Estimates for ideal, clean interfaces

Within ML-estimated r²SCAN+rVV10, NbSi2(0001) grown on BaZnF4(010) (remark: this method failed a lab check: work of separation) is found to have a work of separation of 0.85 J/m².

Within ML-estimated r²SCAN+rVV10, NbO(100) grown on LiPd(10-10) is found to have a work of separation of 3.39 J/m².

Pt(110) grown on Mg(10-10) was studied in ML-estimated r²SCAN+rVV10, where its work of separation equals 4.38 J/m².

ZnSe2(110) grown on MgF2(100) was studied in ML-estimated r²SCAN+rVV10, where its work of separation equals 0.28 J/m².

Ibam Ti6Ge5(011) on P21/m Pt6Si5(001) was studied in ML-estimated r²SCAN+rVV10, where its work of separation equals 3.61 J/m².

Within ML-estimated r²SCAN+rVV10, BaNbO3(100) grown on hexagonal C(0001) is found to have a work of separation of 0.96 J/m².

Mo5Si3(100) grown on AuI(001) was studied in ML-estimated r²SCAN+rVV10 (remark: this method failed a lab check: work of separation), where its work of separation equals 1.29 J/m².

Within ML-estimated r²SCAN+rVV10, CoB(001) grown on Zn2SnO4(101) [spinel (111)] (remark: this method failed a lab check: work of separation) is found to have a work of separation of 2.08 J/m².

Ag2ZnSnS4(110) grown on hexagonal ZnS(10-10) [4H polytype] was studied in ML-estimated r²SCAN+rVV10, where its work of separation equals 0.62 J/m².

Within ML-estimated r²SCAN+rVV10, CoPt(101) grown on rhombohedral InSe(0001) (remark: this method failed a lab check: work of separation) is found to have a work of separation of 0.74 J/m².

Within ML-estimated r²SCAN+rVV10, the B-terminated ZrB2(0001)–Pb(001) interface (remark: this method has passed no lab check, and failed one on pairs that react) is found to have a work of separation of 2.14 J/m².

Pm-3m CoGa(110) on R-3c Ti2O3(01-12) was studied in ML-estimated r²SCAN+rVV10, where its work of separation equals 1.69 J/m².